## Li2Te2O5 (P21)
ML-r2SCAN results
static dielectric constant κ: 9.2

## ThSrTl2S4 (P2/m, monoclinic)
ML-r²SCAN+rVV10 results
average electron effective mass: 1.01 m₀